Machine-learning estimates:

With ML-r²SCAN, we obtain for CoOs on amorphous HfO2 with 4.5 O/nm² between them (remark: a learned potential made the glass) a work of separation W_sep without relaxation of 2.33 J/m2.

Calculations on Ba2MgBe3H12 [No. 225] with ML-r2SCAN+rVV10 yield an estimated energy gap of 3.61 eV.

Calculations on CuGa2 on AlP(110) with ML-r2SCAN with HSE06 band edges (remark: this method failed a lab check) yield an electron Schottky barrier of 0.90 eV.

Calculations on a β-Al0.75In0.5Ga0.75O3/β-Al0.75In0.25GaO3 heterostructure grown on β-Al1.5In0.5O3(001) with an ML model of a dielectric-dependent hybrid+SOC (remark: this method failed a lab check) yield an E_v(β-Al0.75In0.5Ga0.75O3) - E_v(β-Al0.75In0.25GaO3) of 0.13 eV.

With ML-HSE06, we obtain for Sr2CaNb4O8Te [P21/m] an estimated energy gap of 1.84 eV.

Calculations on bromine in copper at 550 K with ML-r²SCAN yield a grain boundary segregation free energy of -1.14 eV.

With ML-r2SCAN with HSE06 band edges, we obtain for N on O's site in InSiO3 [P-31m] (remark: further charges may be stable) an ε(+/0) − E_v of 0.48 eV.

Calculations on Tl4HgCl6 [No. 128] with ML-r2SCAN+rVV10 yield an effective mass (holes) of 1.16 mₑ.

Calculations on Rh2NbGa [No. 139] with ML-r²SCAN yield a Drude plasma frequency of 3.04 eV.

Calculations on a K dopant on a Ba site in Ba3SnTiS6 [No. 167] with an ML model of the study of a defect (r2SCAN, against HSE06's band edges) (remark: further charges may be stable) yield an E_f(defect) at E_F = (E_V + E_C)/2 for the most favorable chemical potentials of -0.24 eV.

With ML-r²SCAN, we obtain for a (103) slab of Ba2Pd7Ga [No. 99] a surface formation energy of 1.01 J/m2.

With ML-HSE06, we obtain for double perovskite Sr2CrNbO6 an estimated energy gap of 3.36 eV.

With ML-r²SCAN, we obtain for crystalline Zr3ScN4 on amorphous ZrO2 (remark: a learned potential made the glass) a work of separation W_sep without relaxation of 2.49 J/m2.

Calculations on gallium nitride covered by amorphous In0.7Ho0.3O0.91N0.39 with ML-r2SCAN with hybrid band edges (remark: a learned potential made the glass; this method failed a lab check; 4f levels left out) yield an E_c(In0.7Ho0.3O0.91N0.39) - E_c(GaN) of -1.17 eV.

Calculations on non-crystalline Si0.51Al0.49OxNy (N/(N+O) = 0.36) with ML-r²SCAN (remark: a learned potential made the glass) yield a low-frequency dielectric constant of 7.7.

Calculations on a nickel(001) coating on calcium tungstate (112) with ML-r2SCAN+rVV10 with HSE06 band edges yield an electron Schottky barrier of 1.36 eV.